{"formula": "Sr2Zr(PO4)2", "sg": "C2/c", "case": "at 300 K", "xc": "ML-r2SCAN", "isotopically pure lattice thermal conductivity [W/(m K)]": 1.51}
{"formula": "monoclinic MnZn2Te3", "sg": "Cc", "case": "at 300 K", "xc": "ML-r²SCAN+rVV10", "isotopically pure lattice thermal conductivity [W/(m K)]": 10.9}